Estimates, from a fitted model

For each compound: ML-estimated volume per atom [Å³]; ML-estimated bulk modulus [gigapascals]; ML-estimated thermal conductivity [W/m·K]; ML-estimated formation enthalpy [eV/at.]
GaNiAuO4 = 10.9, 174, 4.5, -1.23
K2SrAs4O12 = 15.6, 46.2, 1.8, -1.91
ZnPH7Se5B2O3 = 15.8, 14.6, 1.1, -0.81
AuGaPt2 = 15.0, 209, 23, -0.42
Sr2ZnSe3 = 27, 46.9, 1.3, -1.79
Mg2As1.79P0.21O7 = 11.7, 107, 4.2, -2.24
MnSbTe2Br = 30, 28.6, 0.9, -0.46
LaSnIr2 = 21, 132, 15, -0.66
LiP6H6 = 14.7, 13.7, 2.5, -0.08
HoNaS2O8 = 12.6, 61, 2.5, -2.33
monoclinic SrH2O2 (P2_1/c, no. 14) = 11.8, 32.8, 6.5, -2.01
SmV4Sn2HO16 = 13.6, 86, 3.1, -2.38
Ge(SO3)2 = 14.2, 20.5, 4.8, -1.43
ScSn3 = 24, 61, 27, -0.45
GdRu4Pb6 = 22, 107, 4.0, -0.08
P21/c AgAl2BaF9 = 13.1, 57, 1.0, -3.52